Formula	Space group	Theory	Atomization energy per atom [eV atom⁻¹]
Cu2KW2Mo2O12	P42/nnm, no. 134	ML-r²SCAN	5.65